Estimated by a model fitted to DFT

{"compound": "Fd-3m HfMo2(110) deposited on Fm-3m KBr(110)", "method": "ML-estimated r2SCAN+rVV10", "remark": "this method failed a lab check: work of separation", "ideal work of separation (W_sep) [J/m^2]": 0.68}
{"compound": "P21/c MoO2(10-1) deposited on Pm-3m LuPd(110)", "method": "ML-estimated r2SCAN+rVV10", "ideal work of separation (W_sep) [J/m^2]": 2.76}
{"compound": "I4/mcm TiSb2(101) deposited on P42/n Hf3Ge(100)", "method": "ML-estimated r2SCAN+rVV10", "ideal work of separation (W_sep) [J/m^2]": 2.9}
{"compound": "R-3m Ti5Al2C3(0001) on P63mc CdS(0001)B", "method": "ML-estimated r2SCAN+rVV10", "remark": "this method failed a lab check: work of separation", "ideal work of separation (W_sep) [J/m^2]": 3.63}